In place of calculations or measurements, all entries below give a machine-learned model's estimate of what the named method would yield. Some random noise has been added.

Here the relaxed work of adhesion for an overlayer of Ag(111) on W-terminated tungsten carbide-type WC(0001) with 9.8 H atoms per square nanometre at the buried interface (remark: not checked against measurements) is given by ML-r2SCAN meta-GGA as about 1.6 J/m².
The entry for the Na_i defect at an interface site in the TaIr3/Si(001) stack (remark: an idealized interface) records the ML-r2SCAN meta-GGA interface segregation energy (lowest-energy interface site minus semiconductor bulk site) as -0.8 eV.
As for Sn at a site normally held by Si at an interface site in the Rh2Sn (relaxed from COD 1522864)/Si(111) stack (remark: an idealized interface), the segregation energy (negative when the best interface site is more stable than a site inside the semiconductor) with ML-r2SCAN meta-GGA comes out at -0.28 eV.
What does ML-HSE06 hybrid DFT give for the pairing energy (neutral pair from neutral constituents, energy released on pairing) of interstitial Ni next to interstitial Pd in diamond cubic Si (Fd-3m)? 1.0 eV.
ML-HSE06 hybrid DFT predicts the E_bind (> 0 is attractive) for neutral pair from neutral constituents for Cu on Si's site next to interstitial W in diamond cubic Si (Fd-3m) to be about 2.20 eV.
In ML-HSE06 hybrid DFT, the Eb (energy cost of separating the pair) for neutral defects associated with Cl on O's site next to N on O's site in cubic Y2O3 (Ia-3) is 4.1 eV.
Based on ML-HSE06 hybrid DFT, the complex binding energy (neutral pair from neutral constituents, positive = bound) for Al on Si's site next to Ca on Ge's site in zinc-blende SiGe (F-43m, an ordered alloy) is estimated at 0.72 eV.
Density functional theory with ML-r2SCAN meta-GGA puts the interface segregation energy for Si at a site normally held by Ge sitting between the Ca2In (relaxed from COD 7222694) film and the Ge(110) surface (remark: an idealized interface) at -0.3 eV.
Our ML-HSE06 hybrid DFT estimate of the binding energy (positive if they attract) (between neutral defects) for a Ta–P defect pair (Ta<sub>Ge</sub>–P<sub>Ge</sub>) in zinc-blende SiGe (chemically ordered alloy) is 0.7 eV.
In the ML-HSE06 hybrid DFT description of a complex of Mg substituting for Zn and Fe in an interstitial position in wurtzite zinc(II) oxide (P6₃mc), the binding energy (positive if they attract) (between neutral defects) is about 0.3 eV.
In the ML-r2SCAN meta-GGA description of interstitial Fe at the interface of Cu (fcc) on Si(001) (remark: an idealized interface), the segregation energy (energy change on moving the dopant from inside the semiconductor to its most stable interface site) is -2.06 eV.
According to ML-HSE06 hybrid DFT, the binding energy (positive if they attract) (between neutral defects) for Cl on the C site adjacent to Bi on the C site in 4H-carborundum equals about -0.23 eV.
Density functional theory with ML-r2SCAN+rVV10 puts the work of separation (relaxed separated slabs minus the joined interface, per unit area, with the impurity on its preferred side) for Zn(0001)/scheelite-type SrMoO4(001) with 5.7 atoms/nm² of O between film and substrate (remark: this method failed a lab check: a work of adhesion's change between two substrates) at about 0.8 J/m².
